{"formula": "Zr3Rh2PdSb2Al", "sg": "Amm2", "xc": "ML-DFT-r2SCAN", "worst-axis ρ_0λ [×10⁻¹⁶ Ω m²]": 76}
{"formula": "orthorhombic intermetallic YHfRh10", "sg": "Pmmm", "xc": "ML-DFT-r2SCAN", "worst-axis ρ_0λ [×10⁻¹⁶ Ω m²]": 10.9}
{"formula": "monoclinic MnCo4PdSe2S10", "sg": "Pm", "xc": "ML-DFT-r2SCAN", "worst-axis ρ_0λ [×10⁻¹⁶ Ω m²]": 58}
{"formula": "monoclinic intermetallic BaEuHf18Pd2", "sg": "P21/c", "xc": "ML-DFT-r2SCAN", "worst-axis ρ_0λ [×10⁻¹⁶ Ω m²]": 51}
{"formula": "orthorhombic intermetallic Ca2IrCuAl", "sg": "Imm2", "xc": "ML-DFT-r2SCAN", "worst-axis ρ_0λ [×10⁻¹⁶ Ω m²]": 31.9}
{"formula": "monoclinic Se2YAg2", "sg": "P21/m", "xc": "ML-DFT-r2SCAN", "worst-axis ρ_0λ [×10⁻¹⁶ Ω m²]": 156}
{"formula": "tetragonal intermetallic Zr4IrAl", "sg": "I422", "xc": "ML-DFT-r2SCAN", "worst-axis ρ_0λ [×10⁻¹⁶ Ω m²]": 28.5}
{"formula": "tetragonal intermetallic AgPdBi2", "sg": "P4/nmm", "xc": "ML-r2SCAN+rVV10", "worst-axis ρ_0λ [×10⁻¹⁶ Ω m²]": 17.9}
{"formula": "monoclinic Y4NpGa3AgAu3", "sg": "P2/m", "xc": "ML-DFT-r2SCAN", "worst-axis ρ_0λ [×10⁻¹⁶ Ω m²]": 51}
{"formula": "orthorhombic intermetallic ErNi4Al8", "sg": "Pmc21", "xc": "ML-DFT-r2SCAN", "worst-axis ρ_0λ [×10⁻¹⁶ Ω m²]": 47.8}
{"formula": "trigonal intermetallic Ni4Zn5", "sg": "P3m1", "xc": "ML-DFT-r2SCAN", "worst-axis ρ_0λ [×10⁻¹⁶ Ω m²]": 14.3}
{"formula": "tetragonal intermetallic Hf3InRu2", "sg": "P4/mmm", "xc": "ML-DFT-r2SCAN", "worst-axis ρ_0λ [×10⁻¹⁶ Ω m²]": 41.9}
{"formula": "rhombohedral Y2CBi", "sg": "R-3m", "xc": "ML-DFT-r2SCAN", "worst-axis ρ_0λ [×10⁻¹⁶ Ω m²]": 145}
{"formula": "Ca2TiIr3", "sg": "P63/mmc", "xc": "ML-DFT-r2SCAN", "worst-axis ρ_0λ [×10⁻¹⁶ Ω m²]": 16.6}
{"formula": "orthorhombic intermetallic LaNiGa2W", "sg": "Imm2", "xc": "ML-DFT-r2SCAN", "worst-axis ρ_0λ [×10⁻¹⁶ Ω m²]": 26.2}
{"formula": "monoclinic Co3P2Pd2", "sg": "C2/m", "xc": "ML-DFT-r2SCAN", "worst-axis ρ_0λ [×10⁻¹⁶ Ω m²]": 31.6}